Machine-learning estimates for known or invented materials

| Compound | Space group | Theory | m_e* along c [m₀] |
|---|---|---|---|
| Rb2LiNbS4 (rubidium lithium niobium sulfide) | No. 70 | ML-r2SCAN+rVV10 | 2.62 |